Surrogate-model predictions

According to estimated hybrid DFT (HSE06), a Ta dopant on a Hf site neighboring a Ti dopant on a Hf site in ferroelectric orthorhombic hafnium oxide (remark: shallow levels aren't counted) has a transition level above valence band (-5/-6) of 5.84 eV.

At the ML-estimated hybrid DFT (HSE06) level, interstitial Co next to interstitial N in α-Al2O3 (space group R-3c) (remark: shallow levels aren't counted) shows a transition level above valence band (+5/+4) of 0.19 eV.

At the ML-hybrid DFT (HSE06) level, a S dopant on a N site neighboring an Y dopant on an Al site in aluminum nitride (AlN) (remark: shallow levels aren't counted) shows a transition level above valence band (+1/0) of 5.04 eV.

At the surrogate hybrid DFT (HSE06) level, a Be dopant on a Hf site neighboring an Y dopant on a Hf site in zircon-type hafnium silicate (remark: shallow levels aren't counted) shows a transition level above valence band (-1/-2) of 1.71 eV.